Estimates from a network trained on simulations for real and hypothetical materials (not simulated directly).

[ML-r2SCAN+rVV10 with HSE06 band edges] P63/mmc LaSeF(10-10) on P-4m2 InGaAs2(001) [zincblende (100)]: ΔE_v (LaSeF relative to InGaAs₂) = -1.58 eV
[ML-r2SCAN+rVV10 with HSE06 band edges] half-Heusler NbFeSb (110) on a tetragonal SrTiN₂ (001) substrate: ΔE_v (NbFeSb relative to SrTiN₂) = 0.95 eV
[ML-r2SCAN+rVV10 with HSE06 band edges] Pnma TlAgTe(101) on P42/mnm SiO2(101): ΔE_v (TlAgTe relative to SiO₂) = 4.21 eV
[ML-r2SCAN+rVV10 with HSE06 band edges] tetragonal Sr₂ZnN₂ (110) on an anti-Ruddlesden-Popper Ca₄P₂O (001) substrate: ΔE_v (Sr₂ZnN₂ relative to Ca₄P₂O) = -0.68 eV
[ML-r2SCAN+rVV10 with HSE06 band edges] trigonal AgScSe₂ (101̄0) on a β-ZrMo₂O₈ (001) substrate: ΔE_v (AgScSe₂ relative to ZrMo₂O₈) = 3.66 eV
[ML-r2SCAN+rVV10 with HSE06 band edges] β-YSF (0001) on a trigonal SiO₂ (101̄1) substrate, coincidence cell 2: ΔE_v (YSF relative to SiO₂) = 2.37 eV
[ML-r2SCAN+rVV10 with HSE06 band edges] I-42d CuAlSe2(103) on F-43m CdS(110): ΔE_v (CuAlSe₂ relative to CdS) = 1.08 eV
[ML-r2SCAN+rVV10 with HSE06 band edges] cubic NaBr (110) on a tetragonal SnO (001) substrate: ΔE_v (NaBr relative to SnO) = -2.67 eV